These calculated values have been blurred a little, so none is exact

According to approximate HSE06, In on Ga's site next to In on Ga's site in wurtzite GaN (P63mc) has a binding energy for E_F pinned at the valence band's top of 0.07 eV.